ML-r2SCAN predicts that Ba6Bi2Pd3Rh2 (space group P4/mmm) has a plasma energy ħω_p of 2.32 eV.
ML-r2SCAN gives Ca2CeO4 (space group Pbam) a static εr of 16.6.